Neural-network predictions for materials that may not exist (not calculations).

According to ML-DFT-r2SCAN, CeSnO4 (P4/mmm) has an enthalpy of formation of -2.70 eV per atom.

According to ML-DFT-r2SCAN, Ag3 F1 O4 Se1 (No. 215) has an electronic dielectric constant of 3.93.

According to ML-DFT-r2SCAN, the (01-2) surface of NaGeTe2 (P-1) has an IP of 4.81 eV.

According to ML-r2SCAN+rVV10 with HSE06 band edges, Sb on Te's site in HgAl4Sb4Te (R3m) (remark: further charges may be stable) has a trap level Et − Ev (0/-) of 0.25 eV.

At the ML-r2SCAN+rVV10 level, amorphous N-H (41 at.% H, balance N, 1.858 g/cc) (remark: a learned potential made the glass) shows an E_form of -0.16 eV per atom.

According to ML-r2SCAN+rVV10, amorphous Al₀.₈₇Ti₀.₀₇Y₀.₀₆O₁.₅₄ (remark: a learned potential made the glass) has a mass density ρm of 3.39 g/cm³.

According to ML-r2SCAN+U, As1 H1 O5 Zr1 (No. 2) has an electron effective mass of 1.51 m0.

According to ML-r2SCAN+rVV10, the Ca-Fe-Bi compound CaFeBi (No. 139) has an ωp of 1.60 eV.

At the ML-r2SCAN+rVV10 level, Ba5La3O (I4/mcm) (remark: without LO-TO splitting) shows a top zone-centre optical mode of 260 cm-1.

According to ML-DFT-HSE06, the (10-1) surface of La2N2O (C2/c) (from the bulk band edges) has an IP of 2.73 eV.

At the ML-GW (G0W0 from r2SCAN) level, C3 In1 N6 Sc1 (No. 146) shows an estimated Eg of 5.10 eV.

According to ML-DFT-HSE06, C10H9Cl4N3Pt (P21/m) has an estimated Eg of 2.72 eV.

According to ML-r2SCAN with HSE06's shift, amorphous zirconium aluminum hafnium oxynitride (Al/(Zr+Al+Hf) = 0.29, Hf/(Zr+Al+Hf) = 0.28, N/(N+O) = 0.1) (remark: a learned potential made the glass; this method failed a lab check) has an estimated Tauc-plot optical bandgap of 4.27 eV.

At the ML-r2SCAN+rVV10 level, SrMoO₄ (001) with a RuAl (110) overlayer (remark: this method failed a lab check) shows a work of separation W_sep of 0.93 J/m2.

According to ML-HSE06 with spin-orbit coupling, Li3UTa3Mn2NbS12 (P3m1) has an estimated Eg of 0.49 eV.

According to ML-r2SCAN+rVV10, BaNa3Mg2I3Cl6 (P21/c) has a bulk modulus of 24.3 GPa.